- monoclinic Nb2In2Te12Pd15 (Cm, #8): ML-r2SCAN+rVV10 estimated bandgap energy 0.0 eV
- hexagonal AcReH9 (P6_3/mmc, #194): ML-r2SCAN meta-GGA estimated bandgap energy 0.0 eV
- orthorhombic BaZn2AlSi (Imm2, #44): ML-r2SCAN meta-GGA estimated bandgap energy 0.0 eV
- hexagonal CaHf2MnAsPt2 (P-6m2, #187): ML-r2SCAN meta-GGA estimated bandgap energy 0.0 eV
- tetragonal Sm2Pd2Pb (P4/mbm, #127): ML-r2SCAN meta-GGA (remark: 4f levels left out) estimated bandgap energy 0.0 eV
- tetragonal Au2Co3PtGa2 (P-4m2, #115): ML-r2SCAN meta-GGA estimated bandgap energy 0.0 eV
- tetragonal CsRbBaNa4CdO5 (P4_2/mnm, #136): ML-r2SCAN meta-GGA estimated bandgap energy 2.2 eV
- triclinic Lu3Y13O24 (P1, #1): ML-r2SCAN meta-GGA estimated bandgap energy 4.5 eV
- triclinic Ca11Si9As16 (P1, #1): ML-r2SCAN meta-GGA estimated bandgap energy 1.0 eV
- tetragonal Ta5W2C5 (P4/nmm, #129): ML-r2SCAN meta-GGA estimated bandgap energy 0.0 eV
- hexagonal ZnCu6Se (P-6m2, #187): ML-r2SCAN meta-GGA estimated bandgap energy 0.0 eV
- triclinic KHPO3F (P-1, #2): ML-optB86b-vdW estimated bandgap energy 5.4 eV
- triclinic Mn2Co8Si6SnGe (P1, #1): ML-r2SCAN meta-GGA estimated bandgap energy 0.0 eV
- tetragonal MgBe21Zn9Ga8 (I4/mmm, #139): ML-r2SCAN meta-GGA estimated bandgap energy 0.0 eV
- orthorhombic AcCu3Pd5 (Imm2, #44): ML-r2SCAN meta-GGA estimated bandgap energy 0.0 eV
- TbPd2In (Im-3m): ML-r2SCAN+rVV10 (remark: 4f levels left out) estimated bandgap energy 0.0 eV